Predictions of a model fitted to DFT (not simulated directly):

At the ML-HSE06 hybrid DFT level, amorphous As70Sc30 oxynitride with 40% N (remark: a learned potential made the glass) shows a predicted gap with tail states of 3.4 eV.
According to ML-r2SCAN meta-GGA, amorphous Si0.83Sr0.17O1.83 (remark: a learned potential made the glass) has a predicted gap with tail states of 4.4 eV.
At the ML-r2SCAN meta-GGA level, amorphous Si56Ta36Mg8 oxynitride with 36% N (remark: a learned potential made the glass) shows a predicted gap with tail states of 2.5 eV.
At the ML-r2SCAN meta-GGA level, amorphous Ge82Ta18 oxide (remark: a learned potential made the glass) shows a predicted gap with tail states of 3.9 eV.